Approximate values from a learned model for materials that may not exist.

SrCuInP2 [C2/m] | ML-HSE06 with spin-orbit coupling where it matters, over all directions | mean electron effective mass: 0.30 electron masses
SnTiO4 (101) surface [I4_1/a], from the bulk band edges | ML-DFT-HSE06 | ionization potential: 8.06 eV